## Mg8Al [I4/mmm]
ML-r²SCAN results
remark: without LO-TO splitting
ω_max(Γ): 291 cm⁻¹

## Na2NpO2(BO3) [Cmcm]
ML-r2SCAN+U results
remark: without LO-TO splitting
ω_max(Γ): 1334 cm⁻¹

## GeSbN3 [P63mc]
ML-r²SCAN results
remark: without LO-TO splitting
ω_max(Γ): 888 cm⁻¹

## HfTi2Ni9 [R-3m]
ML-r²SCAN results
remark: without LO-TO splitting
ω_max(Γ): 310 cm⁻¹

## Y15V6GaSb14 [P321]
ML-r²SCAN results
remark: without LO-TO splitting
ω_max(Γ): 235 cm⁻¹

## CaNb3S6 [P6322]
ML-r²SCAN results
remark: without LO-TO splitting
ω_max(Γ): 397 cm⁻¹

## olivine-type LiMgAsO4
ML-r2SCAN+U results
remark: without LO-TO splitting
ω_max(Γ): 905 cm⁻¹

## LuHKCl4O [P21/c]
ML-r2SCAN+rVV10 results
remark: without LO-TO splitting
ω_max(Γ): 3775 cm⁻¹

## Al2Zn3Pt2O8 [I-4m2]
ML-r²SCAN results
remark: without LO-TO splitting
ω_max(Γ): 769 cm⁻¹

## La6Al11TaO28 [C2]
ML-r2SCAN+U results
remark: without LO-TO splitting
ω_max(Γ): 919 cm⁻¹

## LiAc4PtO8 [P1]
ML-r2SCAN0 results
remark: without LO-TO splitting
ω_max(Γ): 661 cm⁻¹

## CsGa2TaO6 [I41/a]
ML-HSE results
remark: without LO-TO splitting
ω_max(Γ): 927 cm⁻¹